Surrogate-model predictions

1. ε-GaSe (0001) with a Ti$_4$O$_5$ (101) overlayer: ML-predicted r²SCAN+rVV10 (remark: this method failed a lab check: work of separation) ideal work of separation (W$_{sep}$) 1.47 J/m^2
2. CaCd$_2$P$_2$ (0001) with a Ti$_5$Si$_3$ (10$\bar{1}$1) overlayer: ML-predicted r²SCAN+rVV10 (remark: this method failed a lab check: work of separation) ideal work of separation (W$_{sep}$) 2.12 J/m^2
3. Mo$_2$C (010) with a Ti$_2$N (111) overlayer: ML-predicted r²SCAN+rVV10 ideal work of separation (W$_{sep}$) 4.61 J/m^2
4. Ag$_2$ZnSnS$_4$ (001) with a XeIF$_7$ (001) overlayer: ML-predicted r²SCAN+rVV10 ideal work of separation (W$_{sep}$) 0.18 J/m^2
5. P63/mmc Ti2GaN(0001) on P63/mmc V2AlC(0001): ML-predicted r²SCAN+rVV10 ideal work of separation (W$_{sep}$) 6 J/m^2
6. BiTi$_8$O$_7$ (010) with a HoRh (110) overlayer: ML-predicted r²SCAN+rVV10 ideal work of separation (W$_{sep}$) 2.25 J/m^2
7. K$_2$S (110) with a Nb$_3$Sn (110) overlayer: ML-predicted r²SCAN+rVV10 (remark: this method failed a lab check: work of separation) ideal work of separation (W$_{sep}$) 1.35 J/m^2
8. ScAl$_3$ (100) with a Ti$_8$C$_5$ (01$\bar{1}$2) overlayer: ML-predicted r²SCAN+rVV10 ideal work of separation (W$_{sep}$) 2.44 J/m^2
9. Pt$_2$Si (112) with a NiSi (001) overlayer: ML-predicted r²SCAN+rVV10 ideal work of separation (W$_{sep}$) 2.88 J/m^2
10. MgIn$_2$S$_4$ (100) with a HfSiS (001) overlayer: ML-predicted r²SCAN+rVV10 (remark: this method failed a lab check: work of separation) ideal work of separation (W$_{sep}$) 0.3 J/m^2
11. Pmmn RuB2(001) on P-3m1 PtSe2(0001): ML-predicted r²SCAN+rVV10 ideal work of separation (W$_{sep}$) 1.4 J/m^2
12. Po (100) with a Ti$_3$InN (110) overlayer: ML-predicted r²SCAN+rVV10 ideal work of separation (W$_{sep}$) 2.81 J/m^2
13. P63/mmc AlTi4N3(0001) on Cmcm CaPtO3(110): ML-predicted r²SCAN+rVV10 (remark: this method failed a lab check: work of separation) ideal work of separation (W$_{sep}$) 7.15 J/m^2
14. Fm-3m Ni(100) on P63mc CdS(10-10): ML-predicted r²SCAN+rVV10 (remark: this method failed a lab check: work of separation) ideal work of separation (W$_{sep}$) 1.82 J/m^2
15. CuInS$_2$ (103) with a TaO$_2$ (101) overlayer: ML-predicted r²SCAN+rVV10 (remark: this method failed a lab check: work of separation) ideal work of separation (W$_{sep}$) 1.73 J/m^2
16. R-3m PtCoO2(01-12) on P63/mmc Dy(0001): ML-predicted r²SCAN+rVV10 ideal work of separation (W$_{sep}$) 4.22 J/m^2
17. P63/mmc Sr(10-10) on R-3m RbSmS2(10-14): ML-predicted r²SCAN+rVV10 (remark: this method failed a lab check: work of separation) ideal work of separation (W$_{sep}$) 0.95 J/m^2
18. Ge$_3$N$_4$ (10$\bar{1}$0) with a CuGaS$_2$ (101) overlayer: ML-predicted r²SCAN+rVV10 ideal work of separation (W$_{sep}$) 1.38 J/m^2
19. ZrGe$_2$ (010) with a LaMg$_3$ (110) overlayer: ML-predicted r²SCAN+rVV10 ideal work of separation (W$_{sep}$) 2.58 J/m^2
20. Cu$_3$TaS$_4$ (100) with a SrNbO$_3$ (010) overlayer: ML-predicted r²SCAN+rVV10 (remark: this method failed a lab check: work of separation) ideal work of separation (W$_{sep}$) 1.64 J/m^2
21. Cs (110) with a Co$_2$MnSi (110) overlayer: ML-predicted r²SCAN+rVV10 ideal work of separation (W$_{sep}$) 0.98 J/m^2
22. Li$_2$SiO$_3$ (100)–Ir (111) interface: ML-predicted r²SCAN+rVV10 (remark: this method failed a lab check: a work of adhesion's change between two substrates) separation work 0.62 J/m^2
23. Cu$_{15}$Si$_4$ (100) with a ThRh$_3$ (100) overlayer: ML-predicted r²SCAN+rVV10 ideal work of separation (W$_{sep}$) 4.41 J/m^2
24. Bi$_2$Ru$_2$O$_7$ (111) with a NbGa$_3$ (101) overlayer: ML-predicted r²SCAN+rVV10 ideal work of separation (W$_{sep}$) 2.33 J/m^2
25. P6/mmm YSi2(11-20) on P6/mmm YbSi2(11-20): ML-predicted r²SCAN+rVV10 ideal work of separation (W$_{sep}$) 1.4 J/m^2
26. YPd3 (111)/Rb2PtCl6 (100) interface: ML-predicted r²SCAN+rVV10 (remark: this method failed a lab check: work of separation) ideal work of separation (W$_{sep}$) 0.53 J/m^2
27. SrZn$_2$P$_2$ (10$\bar{1}$1) with a Pd (100) overlayer: ML-predicted r²SCAN+rVV10 (remark: this method failed a lab check: work of separation) ideal work of separation (W$_{sep}$) 2.24 J/m^2
28. Pm-3m SmRh(100) on R-3m Ba2NF(10-14): ML-predicted r²SCAN+rVV10 (remark: this method failed a lab check: work of separation) ideal work of separation (W$_{sep}$) 1.66 J/m^2
29. NaYS$_2$ (0001) with a Nd$_2$O$_2$Se (0001) overlayer: ML-predicted r²SCAN+rVV10 ideal work of separation (W$_{sep}$) 0.59 J/m^2
30. Bi$_2$O$_2$Te (103) with an YSi (010) overlayer: ML-predicted r²SCAN+rVV10 (remark: this method failed a lab check: work of separation) ideal work of separation (W$_{sep}$) 1.74 J/m^2
31. TaC (100) with a TaB (010) overlayer: ML-predicted r²SCAN+rVV10 ideal work of separation (W$_{sep}$) 6.14 J/m^2
32. Pt (111) with a NiAl (110) overlayer: ML-predicted r²SCAN+rVV10 ideal work of separation (W$_{sep}$) 4.23 J/m^2